# Predictions of a model fitted to DFT for real and hypothetical materials

When tetragonal La2PO (P4/mmm) is calculated with ML-r2SCAN+rVV10, the formation energy is -2.46 eV/atom.
We ran ML-r2SCAN+rVV10 on a (104)-oriented surface of tetragonal Mg5InAs (P4/mmm) and found that its work function is 3.72 eV.
We ran ML-r2SCAN on In2AsP(110) covered by PtSn and found that its interface energy is 0.67 J/m².
When AlGaN2(0001) covered by ZrRu is calculated with ML-r2SCAN, the interface energy is 1.54 J/m².
We ran ML-r2SCAN on monoclinic RbK3Cu12Se8 (Pm) and found that its formation energy is -0.51 eV/atom.
We ran ML-r2SCAN+rVV10 on tetragonal BaIr2GaZr (P4/nmm) and found that its shear modulus is 31.4 GPa.
We ran ML-r2SCAN+U+rVV10 on monoclinic Co5(TeO3)4Br2 (C2/c) and found that its hole mass is 6.8 m_e.
When the single-layer BiOCl/Tl(0001) interface is calculated with ML-r2SCAN+rVV10 with HSE06 band edges (remark: this method failed a lab check), the electron barrier is -0.42 eV.
We ran ML-r2SCAN on orthorhombic Dy2Ni3Ga5 (Ibam) and found that its formation energy is -0.66 eV/atom.
We ran ML-r2SCAN+rVV10 on amorphous In41Ge32Zn15Al12 oxide (remark: a learned potential made the glass) and found that its density is 5.52 g/cm³.
When a film of orthorhombic Pb3O4(100) on rhombohedral Al2O3(0001) is calculated with ML-r2SCAN+rVV10 (remark: this method failed a lab check), the work of separation is 1.20 J/m².
We ran an ML model of a dielectric-dependent hybrid + spin-orbit coupling on the KTaO3/KNb0.75Sb0.25O3 heterojunction, strained to LaScO3 (001) (remark: this method failed a lab check) and found that its hole barrier from the first layer into the second is 0.02 eV.
We ran ML-r2SCAN+rVV10 on tetragonal K2In2BiAs (P4mm) and found that its estimated band gap is 0.00 eV.
When orthorhombic La12Sn3Ge4Rh2 (Cmmm) is calculated with ML-r2SCAN, the formation energy is -0.87 eV/atom.
We ran ML-r2SCAN on a (010)-oriented surface of orthorhombic Sc3ZrO8 (Cmmm) and found that its work function is 6.72 eV.
When ZrW2 on β-Ga2O3(010) is calculated with ML-r2SCAN with HSE06 band edges (remark: this method failed a lab check), the electron barrier is 0.24 eV.